These calculated values have been blurred a little, so none is exact.

Entry for Al for Si in plane 1 (site 3, with 1 Ti and 3 Si as neighbours) at a contact of amorphous Ti0.33Si0.67 on Si, sample 4: approximate HSE06 with spin–orbit coupling shift of the electron barrier = 0.3 eV.
Approximate HSE06 | the chlorine–chlorine complex (Cl_Te–Cl_Te) in ZnTe (remark: the host may rearrange around Cl_Te–Cl_Te(0)) | transition level above valence band (+2/0) | 1.26 eV
Approximate HSE06 puts the binding energy (positive if they attract) (F_O(+1) + Si_Zn(+2) → F_O–Si_Zn(+3)) for the fluorine–silicon complex (F_O–Si_Zn) in ZnO at about -1.61 eV.
The segregation energy (from the interior of Si) obtained with approximate r²SCAN for H as an interstitial at the interface of GaP on Si(001) (1.69×10¹⁴ per cm²) is -0.1 eV.
